Throughout this document, values are a machine-learned model's estimates of what the named functional would produce, not calculations or measurements. Some random noise has been added.

The ML-HSE result for the E_bind for neutral pair from neutral constituents (isolated defects minus complex) of interstitial C next to interstitial Co in zinc-blende GaAs (F-43m) is 2.3 eV.
Within ML-HSE, the E_b for neutral pair from neutral constituents (energy released on pairing) for the Mo–Zr complex (Mo_i–Zr_i) in ZnSe (zinc selenide) comes to 1.6 eV.
Applied to the Br–Hf complex (Br_N–Hf_i) in hexagonal boron nitride, ML-HSE gives the E_b (positive if bound) for neutral pair from neutral constituents as 1.77 eV.
This section concerns a Fe-for-Ti substitution adjacent to Ta in an interstitial position in anatase titanium dioxide, whose pairing energy for neutral pair from neutral constituents (positive means attraction) in ML-HSE is about 5.1 eV.
With ML-HSE, the E<sub>bind</sub> for neutral defects (energy cost of separating the pair) for a pair made of a vanadium substitutional on indium and an arsenic substitutional on oxygen in cubic diindium trioxide is 2.0 eV.
At the ML-HSE level, the binding energy (neutral pair from neutral constituents, isolated defects minus complex) for an interstitial gold atom next to an interstitial manganese atom in zinc-blende CdTe is 1.66 eV.
What does ML-HSE give for the binding energy (positive if they attract) (between neutral defects) of the molybdenum–vacancy complex (Mo_Al–V_Al) in AlN? 2.73 eV.
